Q: What does ML-r2SCAN+U give for MnGe2O6 (P4_2/mnm)?
A: The stiffness matrix element C44 is 150.7 GPa.